Formula	Symmetry	Case	Method	E_vac − EF [eV]
nickel zinc arsenide Ni2ZnAs2	P3m1, #156	(11-20)-oriented surface	ML-r²SCAN	4.8
manganese phosphide MnP	P6_3/mmc, #194	(10-11)-oriented surface	ML-r2SCAN+rVV10	4.3